Predictions of a model fitted to DFT for known or invented materials (not first-principles results):

Calculations on a neutral chromium vacancy defect in Cr5O6(BO3) in Cmc21, no. 36 (Cr-rich limit) with ML-r2SCAN meta-GGA yield an E_f of 5.4 eV.

Calculations on a neutral gallium vacancy defect in La6PdGa2 in I4/mcm, no. 140 (Ga-rich limit) with ML-r2SCAN meta-GGA yield an E_f of 1.8 eV.

With ML-r2SCAN meta-GGA, we obtain for a neutral sulfur vacancy defect in Mn3S5 in P1, no. 1 (S-rich limit) an E_f of 1.0 eV.

With ML-r2SCAN meta-GGA, we obtain for a neutral sulfur vacancy defect in CaSn2S3 in I4/mmm, no. 139 (S-rich limit) an E_f of 2.7 eV.

With ML-r2SCAN meta-GGA, we obtain for a neutral Sr vacancy in Sr in Fm-3m (Sr-rich) an E_f of 1.1 eV.

Calculations on a neutral vanadium vacancy defect in KVO4 in Cmmm, no. 65 (V-rich limit) with ML-r²SCAN+U yield an E_f of 10.6 eV.

With ML-r²SCAN+rVV10, we obtain for a neutral iodine vacancy defect in KBa2SbI2 in R-3m, no. 166 (I-rich limit) an E_f of 3.8 eV.

Calculations on a neutral O vacancy in Sr2Cd(BO3)2 in C2/m (O-rich) with ML-r2SCAN meta-GGA yield an E_f of 5.7 eV.

Calculations on a neutral selenium vacancy defect in SrYAuTe2Se in Cmcm, no. 63 (Se-rich limit) with ML-r2SCAN meta-GGA yield an E_f of 2.8 eV.

Calculations on a neutral scandium vacancy defect in Sc2B5 in P21/c, no. 14 (Sc-rich limit) with ML-r2SCAN meta-GGA yield an E_f of 4.7 eV.

Calculations on a neutral boron vacancy defect in GeNi3B2 in P6422, no. 181 (B-rich limit) with ML-r2SCAN meta-GGA yield an E_f of 0.2 eV.

With ML-r2SCAN meta-GGA, we obtain for a neutral molybdenum vacancy defect in MgW2MoN6 in P63/mmc, no. 194 (Mo-rich limit) an E_f of 6.8 eV.